Machine-learning estimates, not calculations

hexagonal La₂O₃, Siᵢ diffusion, charge state +2 / surrogate DFT-r2SCAN / migration barrier: 1.43 eV
2H-MoS₂, titanium incorporated on the molybdenum sublattice paired with tantalum incorporated on the molybdenum sublattice / ML-DFT-HSE06 / binding energy (positive if they attract) (Fermi level at the valence band's top): -0.04 eV
ZrSiO₄ [No. 141], zinc incorporated on the zirconium sublattice paired with carbon incorporated on the zirconium sublattice / ML-estimated DFT-HSE06 / binding energy (positive if they attract) (C_Zr(0) + Zn_Zr(0) → C_Zr–Zn_Zr(0)): 1.12 eV
ZrO2 [P42/nmc], Ga migration by the interstitial mechanism, tetragonal, charge +1 / ML-estimated DFT-r2SCAN / migration barrier: 1.54 eV
alpha-Al₂O₃ [No. 167], oxygen self-interstitial paired with calcium incorporated on the aluminum sublattice / surrogate DFT-HSE06 (remark: shallow levels aren't counted) / transition level below conduction band (-1/-3): 3.46 eV
wurtzite GaN, manganese interstitial paired with lithium incorporated on the gallium sublattice / ML-predicted DFT-HSE06 / binding energy (positive if they attract) (Li_Ga(-2) + Mn_i(+1) → Li_Ga–Mn_i(-1)): 2.27 eV
rhombohedral AlLaO₃, Crᵢ diffusion, charge state +3 / estimated DFT-r2SCAN / migration barrier: 2.31 eV
c-Si, substitutional palladium dopant paired with a substitutional boron dopant / ML-predicted DFT-HSE06 (remark: shallow levels aren't counted) / transition level above valence band (+1/0): 0.31 eV
bixbyite In₂O₃, Wᵢ diffusion, charge state +2 / ML-DFT-r2SCAN / migration barrier: 1.88 eV
MgO [No. 225], manganese incorporated on the magnesium sublattice paired with potassium incorporated on the magnesium sublattice / ML-DFT-HSE06 (remark: shallow levels aren't counted) / transition level above valence band (+1/0): 1.89 eV
wurtzite AlN [No. 186], chromium interstitial paired with a nitrogen vacancy defect / ML-estimated DFT-HSE06 (remark: shallow levels aren't counted) / transition level above valence band (+1/0): 3.67 eV
InGaZnO4 [P2/m], W on In's site next to W on In's site, an ordered alloy / ML-DFT-HSE06 / binding energy (positive if they attract) (Fermi level at mid-gap): -1.82 eV
h-BN [P63/mmc], P on B's site next to interstitial C / ML-predicted DFT-HSE06 / binding energy (positive if they attract) (P_B(+2) + C_i(0) → P_B–C_i(+2)): 0.78 eV
ferroelectric orthorhombic HfO₂, calcium incorporated on the hafnium sublattice paired with aluminum incorporated on the hafnium sublattice / ML-DFT-HSE06 / binding energy (positive if they attract) (Al_Hf(0) + Ca_Hf(0) → Al_Hf–Ca_Hf(0)): 1.23 eV
cubic InP [No. 216], nickel interstitial paired with germanium incorporated on the indium sublattice / estimated DFT-HSE06 / binding energy (positive if they attract) (between neutral defects): 0.14 eV
beta-Si3N4 [P63/m], Al on Si's site next to Ga on N's site / ML-predicted DFT-HSE06 / binding energy (positive if they attract) (Al_Si(0) + Ga_N(+3) → Al_Si–Ga_N(+3)): 2.9 eV